Output of a DFT surrogate for real and hypothetical materials.

Q: What does ML-HSE06 give for non-crystalline Si26Ga5Te58Se11 (remark: a learned potential made the glass)?
A: The estimated gap without tail states is 1.79 eV.

Q: What does ML-HSE06 give for non-crystalline La0.58Si0.34Y0.08O1.194N0.317 (remark: a learned potential made the glass)?
A: The estimated gap with tail states is 4.15 eV.

Q: What does ML-r²SCAN give for non-crystalline Si0.91Sr0.09O1.586N0.216 (remark: a learned potential made the glass)?
A: The estimated gap with tail states is 3.80 eV.

Task: estimate the ML-HSE06 result for non-crystalline 65.3CaO–29.5SiO2–5.3Al2O3 (mol%) (remark: a learned potential made the glass).
Answer: estimated gap with tail states 5.08 eV

Q: What does ML-HSE06 give for non-crystalline 60.9Al2O3–13La2O3–19.1SiO2–7SrO (mol%) (remark: a learned potential made the glass)?
A: The estimated gap with tail states is 5.37 eV.

Task: estimate the ML-HSE06 result for amorphous Si72Y28 oxynitride with 37% N (remark: a learned potential made the glass).
Answer: estimated gap with tail states 4.50 eV

Task: estimate the ML-HSE06 result for non-crystalline Ga43S57 (remark: a learned potential made the glass).
Answer: estimated gap without tail states 3.10 eV

Task: estimate the ML-HSE06 result for non-crystalline Ge23As10Sb20Se47 (remark: a learned potential made the glass).
Answer: estimated gap without tail states 1.72 eV

Task: estimate the ML-r2SCAN+D3 result for amorphous Si16As7S77 (remark: a learned potential made the glass).
Answer: estimated gap without tail states 2.59 eV

Task: estimate the ML-HSE06 result for non-crystalline Si34Se66 (remark: a learned potential made the glass).
Answer: estimated gap without tail states 3.01 eV

Q: What does ML-HSE06 give for non-crystalline Si18Ge11Se71 (remark: a learned potential made the glass)?
A: The estimated gap without tail states is 2.59 eV.

Q: What does ML-r²SCAN give for amorphous Si69Ta31 oxynitride with 33% N (remark: a learned potential made the glass)?
A: The estimated gap with tail states is 2.41 eV.

Task: estimate the ML-HSE06 result for amorphous Ga15Ge6Te79 (remark: a learned potential made the glass).
Answer: estimated gap without tail states 1.25 eV

Q: What does ML-r²SCAN give for non-crystalline Si0.83Ti0.17O1.063N0.624 (remark: a learned potential made the glass)?
A: The estimated gap with tail states is 1.93 eV.

Task: estimate the ML-r2SCAN+D3 result for non-crystalline Sb48Si17Te29Se6 (remark: a learned potential made the glass).
Answer: estimated gap without tail states 1.04 eV

Q: What does ML-r2SCAN+D3 give for non-crystalline As11Ge4Se68S17 (remark: a learned potential made the glass)?
A: The estimated gap without tail states is 1.74 eV.